Neural-network predictions for possibly hypothetical materials (not calculations)

Within ML-r²SCAN, the SiO₂/TiY interface (remark: a learned potential made the glass) is found to have a work of separation with slabs frozen at the interface geometry of 3.22 J m-2.
Within ML-r²SCAN, Ga₇Ge₂ [Pmma, #51] is found to have a shear elastic modulus of 22.5 GPa.
Within ML-HSE06, on the structure from r2SCAN+U, Ca2CrSeO8 [Cmcm] is found to have an ion-clamped dielectric constant of 3.30.
CuPd(110) on Ni2B(112) (CuAl2 structure) was studied in ML-r2SCAN+rVV10 (remark: this method failed a lab check), where its separation work equals 3.76 J m-2.
Y2Pt4ZnGe3 [P-4m2] was studied in ML-r²SCAN, where its shear elastic modulus equals 26.4 GPa.
Within ML-HSE06 + spin-orbit coupling, a MgₓZn₁₋ₓO (x = 0.25)/Mg₀.₀₆₂₅Cd₀.₀₆₂₅Zn₀.₈₇₅O heterostructure, strained to GaN (0001) (remark: this method failed a lab check) is found to have a valence-band edge of the first layer above that of the second layer of -0.19 eV.
Within ML-r²SCAN, Zn₃Sn₃B₈As₁₂O₃₇ [C2/c, #15] is found to have a shear elastic modulus of 19.4 GPa.
Within ML-r²SCAN, the ZrO₂/AlCa interface (remark: a learned potential made the glass) is found to have a work of separation with slabs frozen at the interface geometry of 2.67 J m-2.
ZnCN₂(110)/TbPO₄(100) was studied in ML-r2SCAN+rVV10 (remark: this method failed a lab check), where its ideal work of separation (W_sep) equals 0.83 J m-2.
CdZnAlOF₅ [Cmm2, #35] was studied in ML-r2SCAN+rVV10, without spin-orbit coupling, over all directions, where its electron effective mass m* equals 0.48 m0.
N vacancy in C16H22N8O [C2] (in the growth that favours it most) was studied in ML-r2SCAN with HSE06 band edges (remark: further charges may be stable), where its formation energy (EF = Eg/2) equals 1.73 eV.
Sr₃Bi₂Ir₄Se₃O₂₁ [Cm, #8] was studied in ML-r²SCAN, where its high-frequency dielectric constant ε∞ (r2SCAN) equals 5.71.
Within ML-DD-RSH-CAM, an oxygen vacancy defect in Mg₂TiO₃F₂ [P4/nmm, #129] (remark: further charges may be stable) is found to have a transition level ε(0/+) measured from the VBM of 5.41 eV.
Within ML-r2SCAN+rVV10 with HSE06 band edges, a tin-for-arsenic substitution in GaAsSe₃ [C2/m, #12] (remark: further charges may be stable) is found to have a transition level ε(0/+) measured from the VBM of 0.39 eV.
Within ML-r2SCAN with HSE06's shift, non-crystalline Sn₀.₀₂P₀.₀₉Se₀.₈₉ (remark: a learned potential made the glass; this method failed a lab check) is found to have an estimated Tauc gap energy ET of 1.44 eV.
Within ML-r2SCAN+rVV10, Tl4Sn [R-3m] is found to have an estimated band gap of 0.00 eV.